Surrogate-model predictions

At the ML-estimated r2SCAN+rVV10 level, Pb (110)/TlAgTe (001) (remark: this method failed a lab check: work of separation) shows a W_sep of 0.78 J m-2.
At the ML-estimated r2SCAN+rVV10 level, PdSe2 (001)/SrHBr (001) shows a W_sep of 0.41 J m-2.